{"compound": "a-Ga–Ge–Sb–Se (5 at.% Ga, 10 at.% Ge, 13 at.% Sb and 72 at.% Se)", "method": "ML-r2SCAN+D3", "remark": "a learned potential made the glass", "formation energy [eV/atom]": -0.16}